Machine-learning estimates, not calculations

Q: What does ML-predicted r2SCAN+rVV10 give for monoclinic Ag2SiS3(001) on a cubic lead sulfide (100) substrate?
A: The W_sep is 0.43 J/m².

Task: estimate the ML-predicted r2SCAN+rVV10 result for cubic ThGe(100) on a cubic vanadium(111) substrate.
Answer: W_sep 2.86 J/m²

Task: estimate the ML-predicted r2SCAN+rVV10 result for tetragonal barium titanate (100) on a rhombohedral calcium uranate (01-12) substrate.
Answer: W_sep 1.01 J/m²

Task: estimate the ML-predicted r2SCAN+rVV10 result for Pnna BiNbO4(010) on F-43m CdS(110).
Answer: W_sep 0.5 J/m²

Q: What does ML-predicted r2SCAN+rVV10 give for cubic titanium nitride (100) on an orthorhombic Na2PtO2(011) substrate (remark: this method failed a lab check: work of separation)?
A: The W_sep is 0.77 J/m².

Q: What does ML-predicted r2SCAN+rVV10 give for rhombohedral sodium lutetium sulfide (10-14) on a monoclinic gallium(III) selenide (010) substrate?
A: The W_sep is 0.65 J/m².

Task: estimate the ML-predicted r2SCAN+rVV10 result for cubic YZn(110) on a monoclinic CuAl(10-1) substrate.
Answer: W_sep 2.62 J/m²

Task: estimate the ML-predicted r2SCAN+rVV10 result for cubic ScNiSb(110) on a monoclinic hafnium triselenide (001) substrate.
Answer: W_sep 1.07 J/m²

Q: What does ML-predicted r2SCAN+rVV10 give for Fm-3m SrS(100) on P-3m1 HfS2(0001)?
A: The W_sep is 0.35 J/m².

Task: estimate the ML-predicted r2SCAN+rVV10 result for cubic PdGa(111) on an orthorhombic calcium sulfate (100) substrate (remark: this method failed a lab check: work of separation).
Answer: W_sep 0.46 J/m²

Task: estimate the ML-predicted r2SCAN+rVV10 result for cubic aluminum(100) on a hexagonal trititanium aluminide (0001) substrate.
Answer: W_sep 3.43 J/m²

Q: What does ML-predicted r2SCAN+rVV10 give for P63/mmc WB2(10-12) on Fm-3m NbN(100)?
A: The W_sep is 3.19 J/m².